Estimated by a model fitted to DFT

| formula | method | remark | work of separation [J/m²] |
|---|---|---|---|
| VRh3(100) on top of TaP(001) | ML-r2SCAN+rVV10 | - | 5.25 |
| P42/mnm ZnF2(100) on Fm-3m Li3Sb(100) | ML-r2SCAN+rVV10 | - | 1.34 |
| ZrN(001) (rock salt type) with a Sr(111) overlayer | ML-r2SCAN+rVV10 | this method has passed no lab check, and failed one on pairs that react | 1 |
| TiAl(001) on top of Pd3Sn(100) | ML-r2SCAN+rVV10 | - | 5.54 |
| trigonal GeO2(10-11) on top of AlF3(10-14) | ML-r2SCAN+rVV10 | - | 1.12 |
| P63/mmc Sr(0001) on R-3m Ca2AsI(0001) | ML-r2SCAN+rVV10 | this method failed a lab check: work of separation | 0.41 |
| AuSn(10-11) on top of Bi4Se3(0001) | ML-r2SCAN+rVV10 | - | 0.75 |
| Pm-3m TbMg(100) on I4/mcm W2B(101) | ML-r2SCAN+rVV10 | - | 3.83 |